Predictions of a model fitted to DFT for known or invented materials

1. AgFe₂Te₃I (Cm): ML-r2SCAN with spin–orbit coupling valence spin splitting coefficient α 0.2989 eV Å
2. La₂Zr₄Ti₄Co₅Ru₅ (P31m): ML-r2SCAN meta-GGA cohesive energy 5.61 eV/atom
3. YTi4N (C2/c): ML-r2SCAN meta-GGA lowest plasma frequency 1.39 eV
4. ScAlN₂ (Pmc2₁): ML-r2SCAN shifted to the HSE06 gap birefringence at 589 nm 0.066